Approximate values from a learned model for known or invented materials:

When SrRhPdAs2 (I-4m2) is calculated with ML-r²SCAN, the reflectivity at 633 nm is 47 %.

When Zr₂PtSi (Amm2, no. 38) is calculated with ML-r²SCAN, the reflectivity at 633 nm is 54 %.

We ran ML-r²SCAN on Sr₂Pd₃Sb (P6₃/mmc, no. 194) and found that its reflectivity at 633 nm is 48 %.

We ran ML-r²SCAN on LaNiRhP₂ (P4/nmm, no. 129) and found that its reflectivity at 633 nm is 45 %.